These calculated values have been blurred a little, so none is exact

{"compound": "ferroelectric orthorhombic HfO2", "system": "substitutional zirconium impurity at the hafnium site next to an oxygen-site vacancy", "method": "approximate HSE06 hybrid DFT", "Eb (positive = bound) for (Zr_Hf-V_O)^• from Zr_Hf^× + V_O^• [eV]": 0.2}
{"compound": "wurtzite GaN", "space_group": "P6_3mc", "system": "substitutional magnesium impurity at the gallium site next to a nitrogen-site vacancy", "method": "approximate HSE06 hybrid DFT", "Eb (positive = bound) for (Mg_Ga-V_N)^•• from Mg_Ga′ + V_N^••• [eV]": 1.32}